Every entry in this file is a machine-learned estimate of what the listed functional would return, not a calculated or measured result. Some random noise has been added.

In this work, the binding energy Eb (neutral pair from neutral constituents, positive = bound) for a Se dopant on an O site next to a F dopant on an O site in cubic Sc2O3 at the surrogate HSE06 level is 0.34 eV.
Result for Bi on the Si sublattice located at the Si(100)/RhGe boundary (remark: an idealized interface), surrogate r²SCAN level, interfacial segregation energy (energy at the preferred interface site, taking the semiconductor interior as zero): about -0.94 eV.
Modelling the interface between TiAl(101) and baddeleyite-structured HfO2(-111) containing 13.7 atoms/nm² of S (remark: this method failed a lab check: a work of adhesion's change between two substrates) with surrogate r²SCAN+rVV10, one finds that the relaxed work of separation (cost per unit area of detaching the film, with the impurity on the more favourable face) is about 0.4 J/m^2.
Evaluating the relaxed separation work for the Sn(100)/CeO2(111) boundary decorated with Cl at 9.6 atoms per nm² (remark: not checked against measurements) with surrogate r²SCAN gives 0.46 J/m^2.
Using surrogate HSE06, we find that the pair binding energy for neutral pair from neutral constituents (positive if bound) for the (P_Ge + Cl_Ge) complex in diamond-cubic germanium (Fd3̄m) is about 1.41 eV.
Q: What is the surrogate HSE06 defect-pair binding energy for Ni occupying one W site and P substituting for W on neighbouring sites in single-layer WS2 (remark: all defects neutral)? A: 1.7 eV.
Evaluating the interstitial binding energy (relative to the existing neutral cluster and a distant neutral interstitial, positive if bound) for interstitial Co held at a vacant site bordered by three N in substitutional positions in diamond-cubic Ge (Fd-3m) with surrogate HSE06 gives 2.01 eV.
Surrogate r²SCAN+rVV10 puts the impurity-modified work of separation for IrO2(110) covered first with 12.5 atoms/nm² of P and then with Pt(111) (remark: this method has passed no lab check, and failed one on pairs that react) at 2.8 J/m^2.
Surrogate HSE06 puts the binding energy (positive if they attract) (between neutral defects) for a defect pair of Te substituting for S and a Cu interstitial in 2H-S2W (No. 194) at 0.58 eV.
The binding energy Eb for neutral defects (positive if bound) that surrogate HSE06 assigns to substitutional bromine on the germanium site neighboring chromium in an interstitial position in zinc blende SiGe (ordered alloy) is about 1.8 eV.
The surrogate r²SCAN functional places the solute segregation energy (energy with the dopant at its preferred interface site less that with it in the semiconductor) for an extra Fe atom between lattice sites in the interfacial region of Re2P (relaxed from COD 9009204)/Si(100) (remark: an idealized interface) at -2.8 eV.
The surrogate r²SCAN value of the relaxed film-substrate work of separation for the Ni(001)/VC(001) interface with F impurities at 7.8e14 cm⁻² (remark: not checked against measurements) is 1.04 J/m^2.
For reference, the surrogate HSE06 binding energy of the complex (neutral defects, energy released on pairing) for the S_O-Ru_Ge associate in rutile germanium dioxide (#136) is 1.3 eV.
